compound; space group; case; functional; remark; result
amorphous Ag–S (4 at.% Ag and 96 at.% S); -; -; ML-r2SCAN+rVV10; a learned potential made the glass; Young's modulus 12.4 GPa
Cu(001) on Si-ended Mo3Si(110) (A15 structure); -; -; ML-r2SCAN+rVV10; this method failed a lab check; interfacial work of separation 3.25 J m-2
platinum ditelluride monolayer/antimony(0001) interface; -; -; ML-r2SCAN+rVV10 with HSE06 band edges; this method failed a lab check; Schottky barrier to the conduction band 0.41 eV
Pd2PrSi; Pnma; -; ML-r2SCAN; -; average linear thermal expansivity at room temperature 12.3 10⁻⁶/K
Ba0.5Pb0.5TiO3/calcium stannate interface, coherently strained to (001)-oriented LaAlO3; -; -; an ML model of a dielectric-dependent hybrid + SOC; this method failed a lab check; electron barrier from the first layer into the second layer 1.14 eV
amorphous ZrWTaOx (Zr:W:Ta = 66:25:9); -; -; ML-r2SCAN+rVV10; a learned potential made the glass; Young's modulus 97 GPa
PtPb4 on ZnO(000-1); -; -; ML-r2SCAN with HSE06 band edges; this method failed a lab check; Schottky barrier to the conduction band 0.67 eV
AlMgGe3; I4mm; (107) surface; ML-PBEsol; -; surface energy σ 0.62 J m-2
VScO4; I41/amd; point defect Ge(V); an ML model of the study of a defect (r2SCAN, against HSE06's band edges); further charges may be stable; formation energy of the defect with the Fermi level at mid-gap, under growth conditions that favour it 1.01 eV
ZrGe2; P6222; (11-21) surface; an ML model of the study of adsorption in HSE06 (starting from r2SCAN's structures); -; Ead of O using HSE06 -1.39 eV
amorphous Fe71B8Ga11Ti10; -; -; ML-r2SCAN; a learned potential made the glass; ΔE_form 0.01 eV per atom
Cs2Rb2NpBeCl10; Pnma; -; ML-r2SCAN+rVV10 and HSE06; -; static dielectric constant κ 5.75
OsMnCaO6; P312; -; ML-r2SCAN+U; -; hole mass 5.6 m_e
β-(Al0.125Ga0.875)2O3/β-Ga2O3 interface, coherently strained to (010)-oriented β-In2O3; -; -; an ML model of a dielectric-dependent hybrid + SOC; this method failed a lab check; electron barrier from the first layer into the second layer -0.21 eV
FeIr–a-ZrO2 interface, interfacial oxygen 7 nm⁻²; -; -; ML-r2SCAN; a learned potential made the glass; ideal work of separation with unrelaxed surfaces 2.35 J m-2
LaTi2As3W3O22; P-1; -; ML-r2SCAN+U; -; static dielectric constant κ 22.0
amorphous 64SiO₂-36TiO₂ (mol%); -; -; an ML model of a learned potential; -; density ρ 2.65 g/cm^3
Cr2Mn3F12; P21212; -; ML-r2SCAN; -; bulk modulus B0 73 GPa
GaZnAsS; Pmm2; point defect H(S); ML-HSE06; further charges may be stable; (+/0) level relative to the valence band maximum 0.75 eV
V2C on Ga2AsSb(001); -; -; ML-r2SCAN; -; γ_int 1.41 J m-2
InAlAs (In content 56.25%)/In0.3125Al0.6875As0.75P0.25 interface, coherently strained to (001)-oriented InP0.75Sb0.25; -; -; ML-HSE06 + SOC; this method failed a lab check; electron barrier from the first layer into the second layer 0.34 eV
SnIr3O8; Immm; neutral Sn vacancy, Sn-rich; ML-r2SCAN; -; formation energy 5.98 eV
ScFeNiSbPdRh; R-3m; -; ML-PBEsol + SOC; -; room-temperature resistivity 59 micro-ohm cm
ZnP3S9; Cc; -; ML-r2SCAN; without LO-TO splitting; highest-frequency Γ mode without LO–TO splitting 631 1/cm